Task: estimate the ML-r2SCAN+rVV10 result for Ba4Sn2Te2S5 (P4/mbm, tetragonal) (at 300 K).
Answer: isotopically pure lattice thermal conductivity 1.00 W/(m K)

Q: What does ML-DFT-r2SCAN give for Ba2ZnAu2 (P4/mbm, tetragonal)?
A: The plasma frequency is 3.44 eV.

Q: What does ML-DFT-HSE06 give for Mg13Cd4O17 (P4/mmm, tetragonal)?
A: The estimated band gap is 2.60 eV.

Task: estimate the ML-DFT-r2SCAN result for TlTmS2 (P-1, triclinic).
Answer: static dielectric constant 24.5

Task: estimate the ML-DFT-r2SCAN result for Hf3CSe3 (P-1).
Answer: shear modulus 63 GPa

Task: estimate the ML-DFT-r2SCAN result for the (100) facet of Ti6Ni16Sb7 (Fm-3m, cubic).
Answer: surface energy 1.36 J/m²

Q: What does ML-DFT-r2SCAN give for the (0001) facet of Ba2AuY3 (P6/mmm, hexagonal)?
A: The surface energy is 0.52 J/m².

Task: estimate the ML-r2SCAN+rVV10 result for Na2MoS4 (P-42m, tetragonal) (remark: without LO-TO splitting).
Answer: highest zone-center phonon frequency 474 cm⁻¹

Q: What does ML-DFT-r2SCAN give for LuAs3O6 (C2221)?
A: The bulk modulus is 36.9 GPa.

Q: What does ML-DFT-HSE06 give for a Te monovacancy (V_Te) in BaSrCa2Te4 (P2/m, monoclinic) (remark: further charges may be stable)?
A: The transition level above valence band (0/-1) is 2.61 eV.

Q: What does ML-r2SCAN+rVV10 give for the (11-20) facet of Rb4CdBr6 (R-3c, rhombohedral)?
A: The surface energy is 0.23 J/m².

Task: estimate the ML-DFT-r2SCAN result for K2Y5Sc5Te16 (C2/m, monoclinic) (temperature: 300).
Answer: mean lattice thermal conductivity with one isotope of each element at 300 K by the Boltzmann equation in r2SCAN 1.19 W/(m K)

Task: estimate the ML-DFT-HSE06 result for a-Sr–Si–Sc–O–N (20.7 at.% Sr, 16.2 at.% Si, 8.1 at.% Sc, 34.7 at.% O and 20.4 at.% N) (remark: a learned potential made the glass).
Answer: estimated gap with tail states 3.42 eV

Q: What does ML-DFT-HSE06 give for MgCO3·5H2O (P1, triclinic)?
A: The estimated band gap is 6.62 eV.

Q: What does ML-r2SCAN+rVV10 with HSE06 band edges give for the orthorhombic MgB7(010)/cubic MgO(100) heterointerface?
A: The valence offset (film less substrate) is 2.96 eV.

Q: What does ML-DFT-r2SCAN give for Sc8GaTcPdRu4 (Fm-3m)?
A: The formation energy is -0.59 eV per atom.

Task: estimate the ML-DFT-r2SCAN result for Ba3Ga4O9 (P-1, triclinic).
Answer: static dielectric constant 10.4

Task: estimate the ML-DFT-r2SCAN result for a dilute Li solute in Mn (P63/mmc).
Answer: heat of solution from its element 0.32 eV

Q: What does ML-DFT-r2SCAN give for a neutral Zn monovacancy (V_Zn) in Pd5Zn3 (Im-3m, cubic) (Zn-rich)?
A: The formation energy is 2.27 eV.

Task: estimate the ML-r2SCAN+rVV10 with HSE06 band edges result for graphite/MoSSe monolayer (Se side down) (remark: this method failed a lab check).
Answer: electron barrier 0.88 eV

Task: estimate the ML-r2SCAN+rVV10 result for an Ir(001)/Ni2Si(210) stack (remark: this method failed a lab check).
Answer: work of separation 4.95 J/m²

Q: What does ML-r2SCAN+rVV10 give for amorphous In64Mg23Sn13 oxide (remark: a learned potential made the glass)?
A: The Young's modulus is 115 GPa.

Q: What does ML-r2SCAN+U give for NiGeO3 (Pbca) (remark: without LO-TO splitting)?
A: The highest zone-center phonon frequency is 857 cm⁻¹.

Q: What does ML-DFT-HSE06 give for the (010) facet of Cs3LaSb2Te6 (P1, triclinic) (from the bulk band edges)?
A: The ionization potential is 4.29 eV.